Fm-3m PbS(110) on R-3m CdCN2(11-20) / ML-r²SCAN+rVV10 with HSE06 band edges / valence band offset ΔEv (positive if lower in CdCN2): 1.1 eV